The numbers that follow are not calculations or measurements: all are machine-learned estimates of what the specified method would give. Some random noise has been added.

The entry for an extra Mo atom between lattice sites at the interface of CaGe on Si(100) (remark: an idealized interface) records the ML-r2SCAN segregation energy (dopant energy at the best interface site minus that inside the semiconductor) as -0.5 eV.
We report the ML-r2SCAN interfacial segregation energy (energy at the preferred interface site, taking the semiconductor interior as zero) for the Ir/Ge(100) interface with substitutional Al on the Ge site (remark: an idealized interface) as -1.19 eV.
In the case of Bi on a host lattice site where Er meets Si(111) (remark: an idealized interface), the best-site segregation energy from ML-r2SCAN is about -0.71 eV.
Note that the ML-r2SCAN segregation energy per dopant atom for a single Zn interstitial at the Lu/Si(100) interface (remark: an idealized interface) is -2.62 eV.
In the ML-r2SCAN description of the As_Si substitutional defect at the buried interface of Pt-covered SiGe(100) (remark: an idealized interface), the segregation energy (energy change on moving the dopant from inside the semiconductor to its most stable interface site) is about -0.9 eV.
Our ML-r2SCAN estimate of the minimum segregation energy (interface minus semiconductor interior, at the most favourable site) for an interstitial Ti atom in the interfacial region of PtIn$_2$/Si(111) (remark: an idealized interface) is -1.4 eV.
Property: interface segregation energy (referenced to the dopant inside the semiconductor, negative if the best interface site attracts it); system: a single Zn atom replacing Si sitting between the Mo$_3$Ga film and the Si(111) surface (remark: an idealized interface); ML-r2SCAN value: -1.8 eV.
Within the ML-r2SCAN approximation, the segregation energy (minimum dopant energy over interface sites minus its energy within the semiconductor) for an extra Na atom between lattice sites at the buried interface of ScIr (relaxed from COD 1537629)-covered Si(111) (remark: an idealized interface) takes the value -0.01 eV.
The segregation energy (energy change on moving the dopant from inside the semiconductor to its most stable interface site) for Si substituting for Ge at the Mo$_3$Ge/Ge(100) interface (remark: an idealized interface), according to ML-r2SCAN, is about -0.2 eV.
As for the a-La$_2$O$_3$/Si(100) heterointerface hosting N at an interstitial site (remark: an idealized interface; a learned potential made the glass), the interfacial segregation energy (energy at the preferred interface site, taking the semiconductor interior as zero) with ML-r2SCAN comes out at -1.05 eV.
The ML-r2SCAN value of the best-site segregation energy for a substitutional P atom at the Ge(111) face beneath a layer of YC$_2$ (remark: an idealized interface) is -1.9 eV.
If you need the segregation energy (minimum dopant energy over interface sites minus its energy within the semiconductor) for Pt at an interstitial site placed at the ZrSi-on-Ge(111) interface (remark: an idealized interface), ML-r2SCAN gives -2.44 eV.
What does ML-r2SCAN give for the segregation energy (best interface site versus semiconductor bulk, negative values favour pile-up) of an extra Cl atom between lattice sites in the interfacial region of Pt$_3$Sn/Ge(100) (remark: an idealized interface)? about -2.0 eV.
With exchange and correlation described by ML-r2SCAN, the solute segregation energy (energy with the dopant at its preferred interface site less that with it in the semiconductor) for a single Ge atom replacing Si at the interface of Si(100) with an overlayer of a-Hf$_2$La$_2$O$_7$ (remark: an idealized interface; a learned potential made the glass) is about -0.14 eV.
The value we adopt for the ML-r2SCAN interface segregation energy (lowest-energy interface site minus semiconductor bulk site) of Bi substituting for Si at the boundary between Si(100) and a film of a-ErLaO$_3$ (remark: an idealized interface; a learned potential made the glass) is -0.9 eV.
The short answer is that the ML-r2SCAN bulk-to-interface segregation energy for the ScGa$_3$ (relaxed from COD 1523115)/Ge(110) interface with a single Al interstitial (remark: an idealized interface) is -2.5 eV.
